film of R-3m PtCoO2 (0001) on P6_3/mmc MoS2 (0001)
functional: ML-r2SCAN+rVV10
remark: this method failed a lab check
work of interfacial separation: 2.38 J/m2

Sr2FeO3Br [P4/nmm, No. 129]
functional: ML-r2SCAN+U+rVV10 and HSE06
high-frequency dielectric constant: 3.96

KMnAs [P4/nmm, No. 129]
functional: ML-r2SCAN and HSE06
static εr: 9.8

Au3Cu/4H-SiC (0001)
functional: ML-r2SCAN with HSE06 band edges
remark: this method failed a lab check
n-type SBH: 1.66 eV

BaxPb1−xHfO3 (x = 0.5)–KNbO3 heterointerface, strained to SrHfO3 (001)
functional: an ML model of a dielectric-dependent hybrid + SOC
remark: this method failed a lab check
ΔEv (Ba0.5Pb0.5HfO3 relative to KNbO3): 0.26 eV

In0.75Ga0.25As0.5625P0.4375–In0.1875Al0.8125As0.5Sb0.5 heterointerface, strained to InAs0.8125Sb0.1875 (001)
functional: ML-HSE06 + SOC
remark: this method failed a lab check
ΔEc (In0.1875Al0.8125As0.5Sb0.5 relative to In0.75Ga0.25As0.5625P0.4375): 0.99 eV

MoGa31Sn7La16Te8Se [Cm, No. 8]
functional: ML-r2SCAN+rVV10
enthalpy of formation: -0.82 eV atom⁻¹

Y4N2S [C2/m]
functional: ML-PBEsol + SOC
ρ(300 K): 44.2 μΩ-cm